Estimates from a network trained on simulations (not simulated directly):

When the InZr/a-ZrO<sub>2</sub> interface is calculated with ML-r²SCAN (remark: a learned potential made the glass), the unrelaxed interfacial separation energy per unit area is 2.14 J/m^2.
We ran ML-r²SCAN on the dilute limit of Y doping in tetragonal Rh (I4/mmm, No. 139) and found that its ΔH<sub>sol</sub> (elemental solute reference) is -1.11 eV.